| Crystal | Functional | Density [g/cm³] |
|---|---|---|
| amorphous Si45Y34Ti21 oxynitride with 31% N | an ML model of a learned potential | 3.94 |
| amorphous Si97Ta3 oxide | an ML model of a learned potential | 2.34 |